Machine-learning estimates for materials that may not exist

Formula, Space group, Theory, "m*h,∥c [m₀]"
NpO₁₈Ra₂Rh₃SrTe₂, R3m, ML-r2SCAN, 13.2